Surrogate-model predictions for possibly hypothetical materials (not simulated directly):

With ML-r2SCAN+rVV10, we obtain for the interface between In(101) and MgF2(101) (rutile structure) (remark: this method failed a lab check) a work of separation of 0.32 J/m2.
Calculations on the interface between Bi(0001) and Ni2B(101) (CuAl2 structure) with ML-r2SCAN+rVV10 (remark: this method failed a lab check) yield a work of separation of 1.87 J/m2.
Calculations on the interface between Cr(110) and RuB2(110) (ruthenium diboride structure) with ML-r2SCAN+rVV10 (remark: this method failed a lab check) yield a work of separation of 4.64 J/m2.
With ML-r2SCAN+rVV10, we obtain for the interface between CuZn(110) and Li2O(110) (antifluorite structure) (remark: this method failed a lab check) a work of separation of 1.03 J/m2.
With ML-r2SCAN+rVV10, we obtain for the interface between Sn(100) and MgF2(110) (rutile structure) (remark: this method failed a lab check) a work of separation of 0.37 J/m2.
Calculations on the interface between CuZn(110) and Al-terminated V2AlC(0001) (211 MAX structure) with ML-r2SCAN+rVV10 (remark: this method failed a lab check) yield a work of separation of 2.87 J/m2.
With ML-r2SCAN+rVV10, we obtain for the interface between Sc(0001) and ZrSi(210) (FeB structure) (remark: this method failed a lab check) a work of separation of 2.98 J/m2.
With ML-r2SCAN+rVV10, we obtain for the interface between Pb(111) and CaSnO3(001) (orthorhombic perovskite structure) (remark: this method failed a lab check) a work of separation of 0.73 J/m2.
With ML-r2SCAN+rVV10, we obtain for the interface between In(101) and HfN(110) (rock salt structure) (remark: this method failed a lab check) a work of separation of 2.25 J/m2.
With ML-r2SCAN+rVV10, we obtain for Zr(0001) on ZrO2(−111) (baddeleyite structure) (remark: this method failed a lab check) a work of separation of 2.34 J/m2.
Calculations on the interface between Sb(0001) and YPO4(100) (zircon structure) with ML-r2SCAN+rVV10 (remark: this method failed a lab check) yield a work of separation of 0.33 J/m2.
Calculations on CuZn(110) on MgO(001) (rock salt structure) with ML-r2SCAN+rVV10 (remark: this method failed a lab check) yield a work of separation of 0.61 J/m2.